ML-r2SCAN+rVV10 gives Ba6Bi9In6Sb2Zn2 (I4/mmm) an interband ε2 at 1.25 eV of 20.0.
ML-r²SCAN gives Pt2Rh3V (Cmmm) an interband ε2 at 1.25 eV of 74.